SrZrAgPtF$_{12}$ (R$\bar{3}$m); ML-HSE06 hybrid DFT; optical permittivity ε$_{opt}$ 2.75
KYbS$_{2}$ (R$\bar{3}$m); ML-HSE06 hybrid DFT; predicted E$_{gap}$ 2.30 eV
TiN(001)–rutile-type SnO$_{2}$(101) interface; ML-r2SCAN+rVV10 (remark: this method failed a lab check); interfacial work of separation 2.23 J m-2
CuVS2 (P63/mmc); ML-HSE06 hybrid DFT; predicted E$_{gap}$ 0.86 eV